Learned estimates of DFT results for real and hypothetical materials:

When CsH3F4 (#167) is calculated with ML-r²SCAN, the conduction-band Fröhlich electron–phonon coupling constant is 5.3. We ran ML-r²SCAN on CuNiMgGe (#216) and found that its C12 is 111 GPa.